All values below are estimates from a machine-learned model of what the named method would give, not calculations or measurements. Some random noise has been added.

We consider the rhodium (001)/zinc aluminate (001) boundary decorated with N at a dose of 1.2e15 cm^-2 (remark: this method failed a lab check: a work of adhesion's change between two substrates), for which the estimated r2SCAN+rVV10 relaxed interfacial work of separation is about 0.6 J/m^2.
For reference, the estimated hybrid DFT (HSE06) E_bind (energy cost of separating the pair) for neutral defects for the aluminum-iron pair (Al_Zr–Fe_i) in monoclinic zirconium oxide (#14) is 5.0 eV.
In the estimated hybrid DFT (HSE06) description of vanadium occupying one Mo site and a single Hf atom replacing Mo side by side in molybdenum diselenide monolayer, the neutral-state binding energy is about 0.7 eV.
Density functional theory with estimated hybrid DFT (HSE06) puts the binding energy (positive if they attract) (between neutral defects) for the Sc_i–Ga_Si center in Si at 1.9 eV.
Evaluating the interfacial work of separation (both surfaces relaxed, impurity retained by the one that binds it more strongly) for the copper (111)-on-β-gallia-structured gallium oxide (010) interface carrying 1.3e15 atoms/cm² of O (remark: this method failed a lab check: a work of adhesion's change between two substrates) with estimated r2SCAN+rVV10 gives 1.2 J/m^2.
The estimated DFT (r2SCAN) interfacial work of separation for the gold (001)/ditantalum boride (101) stack with 13.0 Cr atoms per square nanometre between the layers (remark: not checked against measurements) is 3.47 J/m^2.
The estimated hybrid DFT (HSE06) number for the binding energy for neutral defects (positive if bound) of the Cr-Zn pair (Cr_Si–Zn_Si) in Si is 0.48 eV.
With the estimated DFT (r2SCAN) functional, the work of adhesion (energy per area to part the interface into relaxed surfaces, leaving the impurity where the energy is lower) for silver (001) on scandium oxide (110) with 2.9 atoms of H per square nanometre between them (remark: not checked against measurements) works out to about 0.7 J/m^2.
Method: estimated DFT (r2SCAN); property: interfacial segregation energy (energy at the preferred interface site, taking the semiconductor interior as zero); structure: the Pt2Ge/silicon (111) heterointerface hosting interstitial Ru (remark: an idealized interface); value: -1.6 eV.
For Ga substituting for Si adjacent to Pt in an interstitial position in 4H-carborundum (#186), the binding energy (positive if they attract) (between neutral defects) at the estimated hybrid DFT (HSE06) level of theory is 3.09 eV.
Next is the F_i defect where barium monogermanide (relaxed from COD 2311050) meets silicon (100) (remark: an idealized interface), where estimated DFT (r2SCAN) puts the dopant segregation energy at -3.6 eV.
Checked the estimated DFT (r2SCAN) interfacial segregation energy (energy at the preferred interface site, taking the semiconductor interior as zero) for erbium (hcp) on silicon (100) with the Au_i defect at the interface (remark: an idealized interface) and got -4.48 eV.
The binding energy for neutral pair from neutral constituents (energy released on pairing) that estimated hybrid DFT (HSE06) assigns to Na in an interstitial position complexed with Pt in an interstitial position (Na_i–Pt_i) in rhombohedral lanthanum aluminum oxide is 1.5 eV.
The table lists the estimated hybrid DFT (HSE06) pair binding energy for neutral pair from neutral constituents (positive if bound) for barium on the tungsten site adjacent to bismuth on the sulfur site in 2H-WS₂ (P6₃/mmc) as about 0.75 eV.
Turning to a single P3AsV defect in diamond-cubic Ge (remark: all defects neutral), the estimated hybrid DFT (HSE06) total vacancy-dopant binding energy amounts to 5.8 eV.
Going by estimated hybrid DFT (HSE06), the binding energy (neutral pair from neutral constituents, positive means attraction) for the nickel-tungsten pair (Ni(i)–W(Si)) in zinc-blende SiGe (F-43m, alloy with ordered site occupancy) should be 1.31 eV.
According to estimated DFT (r2SCAN), the impurity-modified work of separation for the rhodium (001)/β-gallia-structured gallium oxide (100) stack with Ti at 0.44 monolayer coverage between the layers (remark: not checked against measurements) equals 2.1 J/m^2.
